Learned estimates of DFT results for materials that may not exist:

Formula & Space group & Theory & E_form [eV/atom] \\
\hline
Lu3BC3 & Cmcm, no. 63 & ML-r2SCAN+rVV10 & -0.66 \\
In8Ag4Ca & I4/mmm, no. 139 & ML-r2SCAN meta-GGA & -0.12 \\